Surrogate-model predictions

compound & method & remark & work of separation W$_{sep}$ [J m-2] \\
\hline
hexagonal TaSi$_{2}$(0001)/cubic Ni$_{3}$Ge(111) interface & ML-r²SCAN+rVV10 & - & 4.88 \\
cubic Pd$_{13}$Te$_{3}$(111)/MAX-phase Zr$_{2}$InN(0001) interface & ML-r²SCAN+rVV10 & - & 4.41 \\
cubic TiC(100)/rhombohedral LiRhO$_{2}$(10-14) interface & ML-r²SCAN+rVV10 & this method failed a lab check: work of separation & 3.34 \\
tetragonal Nb$_{4}$N$_{5}$(100)/tetragonal Hf$_{2}$Ge(101) interface & ML-r²SCAN+rVV10 & - & 2.99 \\
tetragonal Sn(100)/cubic ZrN(100) interface & ML-r²SCAN+rVV10 & - & 1.42 \\
rhombohedral BaSiF$_{6}$(11-20)/rhombohedral Ga$_{2}$O$_{3}$(10-11) interface & ML-r²SCAN+rVV10 & - & 0.48 \\
tetragonal Mo$_{5}$Ge$_{3}$(110)/orthorhombic Cu$_{2}$GeTe$_{3}$(121) interface & ML-r²SCAN+rVV10 & - & 2.42 \\
hexagonal WC(11-20)/tetragonal NbP(001) interface & ML-r²SCAN+rVV10 & - & 4.57 \\
tetragonal AlInP$_{2}$(100) [zincblende (110)]/triclinic Nb$_{2}$Se$_{9}$(001) interface & ML-r²SCAN+rVV10 & - & 0.46 \\
orthorhombic Nb$_{2}$C(100)/bcc Cr(100) interface & ML-r²SCAN+rVV10 & - & 3.45 \\
tetragonal TaAs(101)/bcc Na(100) interface & ML-r²SCAN+rVV10 & - & 1.49 \\
L12 ThRh$_{3}$(111)/cubic SrPd$_{2}$(111) interface & ML-r²SCAN+rVV10 & - & 2.9 \\